Surrogate-model predictions

gallium nitride, nearest-neighbor P_Ga–Y_Ga pair; ML-HSE06; binding energy (positive if they attract) (between neutral defects): 0.54 eV
4H-silicon carbide, nearest-neighbor Bi_C–F_C pair; estimated HSE06 (remark: shallow levels aren't counted); transition level above valence band (+4/+2): 0.28 eV
β-gallium(III) oxide (C2/m), nearest-neighbor As_Ga–P_Ga pair; ML-estimated HSE06; binding energy (positive if they attract) (As_Ga(+2) + P_Ga(+2) → As_Ga–P_Ga(+4)): -1.16 eV